Surrogate-model predictions

the Mo3Ge(110)/RhTe(10-10) interface was studied in ML-predicted r2SCAN+rVV10, where its separation work equals 3.12 J/m2.